Machine-learning estimates for real and hypothetical materials (not calculations):

[ML-r2SCAN] MoMgSr₂O₆ (P1), at a temperature of 300 K: isotopically pure lattice thermal conductivity = 2.3 W/m·K